Surrogate-model predictions

| Compound | Space group | System | Functional | Remark | Result |
|---|---|---|---|---|---|
| ordered zincblende Si0.5Ge0.5 | F-43m | cobalt hopping between interstitial positions, 2+ charge state | estimated r2SCAN | - | migration barrier 0.61 eV |
| cuprite (cuprous oxide) | - | aluminum–iron complex (Al_Cu–Fe_i) | ML-estimated HSE06 | - | binding energy (positive if they attract) (Al_Cu(0) + Fe_i(+1) → Al_Cu–Fe_i(+1)) 0.27 eV |
| monoclinic hafnium oxide | P21/c | iron–scandium complex (Fe_Hf–Sc_Hf) | estimated HSE06 | shallow levels aren't counted | transition level above valence band (-1/-2) 1.41 eV |
| β-gallium oxide | C2/m | chlorine–nickel complex (Cl_i–Ni_i) | surrogate HSE06 | - | binding energy (positive if they attract) (Cl_i(-1) + Ni_i(0) → Cl_i–Ni_i(-1)) 0.52 eV |
| hafnon (hafnium silicate) | - | aluminum–scandium complex (Al_Si–Sc_Si) | ML-predicted HSE06 | - | binding energy (positive if they attract) (between neutral defects) 0.47 eV |
| zinc-blende GaAs | F-43m | O on As's site next to P on Ga's site | estimated HSE06 | shallow levels aren't counted | transition level above valence band (+1/-1) 1.21 eV |
| ceria (CeO2) | Fm-3m | tin–nickel complex (Sn_Ce–Ni_i) | ML-estimated HSE06 | - | binding energy (positive if they attract) (Sn_Ce(0) + Ni_i(+3) → Sn_Ce–Ni_i(+3)) 0.68 eV |
| C-type scandium oxide | - | phosphorus–selenium complex (P_Sc–Se_O) | ML-estimated HSE06 | shallow levels aren't counted | transition level above valence band (0/-2) 4.77 eV |
| indium phosphide (InP) | - | silver–iron complex (Ag_In–Fe_In) | ML-estimated HSE06 | - | binding energy (positive if they attract) (Ag_In(-2) + Fe_In(0) → Ag_In–Fe_In(-2)) 0.02 eV |
| aluminum nitride (AlN) | - | silver–boron complex (Ag_Al–B_Al) | surrogate HSE06 | - | binding energy (positive if they attract) (Fermi level at the valence band's top) 0.22 eV |
| 4H-SiC | P63mc | La on C's site next to N on C's site | estimated HSE06 | shallow levels aren't counted | transition level above valence band (+1/0) 1.62 eV |
| zinc oxide (ZnO) | - | silicon hopping between interstitial positions, 2+ charge state | ML-r2SCAN | - | migration barrier 0.99 eV |
| bixbyite In2O3 | Ia-3 | Mo on In's site next to interstitial Fe | ML-HSE06 | shallow levels aren't counted | transition level above valence band (+4/+3) 1.02 eV |
| rhombohedral lanthanum aluminate | - | copper–iron complex (Cu_La–Fe_i) | surrogate HSE06 | - | binding energy (positive if they attract) (Cu_La(0) + Fe_i(+4) → Cu_La–Fe_i(+4)) 1.67 eV |
| gallium nitride (GaN) | - | vacancy–copper complex (V_Ga–Cu_i) | ML-estimated HSE06 | - | binding energy (positive if they attract) (v_Ga(-1) + Cu_i(+1) → v_Ga–Cu_i(0)) 3.58 eV |
| alpha-quartz silica | P3221 | vacancy–sodium complex (V_Si–Na_i) | surrogate HSE06 | shallow levels aren't counted | transition level above valence band (+1/0) 2.14 eV |
| 2H-tungsten diselenide | P63/mmc | vacancy–nickel complex (V_Se–Ni_i) | surrogate HSE06 | - | binding energy (positive if they attract) (between neutral defects) 1.15 eV |
| romarchite (tin monoxide) | - | germanium–vacancy complex (Ge_Sn–V_Sn) | ML-HSE06 | - | binding energy (positive if they attract) (Ge_Sn(0) + v_Sn(-2) + 2 h⁺ → Ge_Sn–v_Sn(0)) 0.32 eV |
| orthorhombic disilicon dinitride oxide | Cmc21 | sulfur hopping between interstitial positions, 2+ charge state | ML-estimated r2SCAN | - | migration barrier 0.94 eV |
| ordered Hf0.5Zr0.5O2 | Pc | yttrium–oxygen complex (Y_Hf–O_i), long-range-ordered alloy | ML-predicted HSE06 | - | binding energy (positive if they attract) (Y_Hf(0) + O_i(+2) → Y_Hf–O_i(+2)) 0.67 eV |
| alpha-quartz germanium dioxide | P3121 | scandium–lithium complex (Sc_Ge–Li_i) | estimated HSE06 | - | binding energy (positive if they attract) (Sc_Ge(-1) + Li_i(+1) → Sc_Ge–Li_i(0)) 1.12 eV |
| magnesium oxide (MgO) | - | vacancy–carbon complex (V_Mg–C_i) | ML-estimated HSE06 | - | binding energy (positive if they attract) (v_Mg(-2) + C_i(0) → v_Mg–C_i(-2)) 1.6 eV |
| gallium phosphide (GaP) | - | iodine hopping between interstitial positions, 1+ charge state | ML-predicted r2SCAN | - | migration barrier 1.23 eV |
| silicon (Si) | - | platinum–silicon complex (Pt_Si–Si_i) | ML-predicted HSE06 | shallow levels aren't counted | transition level above valence band (0/-1) 0.93 eV |